# Machine-learning estimates

Calculations on glassy Ni4B with ML-r2SCAN meta-GGA (remark: a learned potential made the glass; the modulus is about 15% above a fully relaxed glass's) yield a modulus of elasticity in tension of 132 GPa.
Calculations on AgP3 glass with ML-r²SCAN+rVV10 (remark: a learned potential made the glass) yield a modulus of elasticity in tension of 55 GPa.
With ML-r²SCAN+rVV10, we obtain for amorphous Si49Zr35K16 oxide (remark: a learned potential made the glass) a modulus of elasticity in tension of 66 GPa.
Calculations on antimony-tellurium-selenium glass (5 at.% Sb, 53 at.% Te and 42 at.% Se) with ML-r²SCAN+rVV10 (remark: a learned potential made the glass) yield a modulus of elasticity in tension of 17.4 GPa.